| Compound | Theory | Remark | Conduction band offset ΔE$_c$ (positive if lower in PbZrTe$_3$) [eV] |
|---|---|---|---|
| PbZrTe$_3$/NaSbO$_3$ interface grown on SrTiO$_3$(001) | an ML model of a dielectric-dependent hybrid+SOC | this method failed a lab check | -0.89 |